Approximate values from a learned model for known or invented materials.

formula; functional; remark; result
a-Ge0.78Hf0.22O2; ML-r2SCAN+rVV10; a learned potential made the glass; mass density (ρ) 4.86 g/cm³
amorphous SiO2/HfO2 with an oxide layer of 75% Ce and 25% Cs; ML-DFT (r2SCAN); "a learned potential made the glass; this method failed a lab check; the HfO2 is largely crystalline"; ΔVth -0.714 V